Surrogate-model predictions

| crystal | symmetry | system | theory | migration barrier [eV] |
|---|---|---|---|---|
| SiC | F-43m | Mo(C) diffusing via V(C) carrying total charge -2, 3C | ML-predicted r2SCAN | 4.29 |